Estimates for ideal, clean interfaces

With ML-predicted r2SCAN+rVV10, we obtain for orthorhombic FeP2(010)/orthorhombic SrCaSn(001) an interfacial work of separation of 1.49 J/m^2.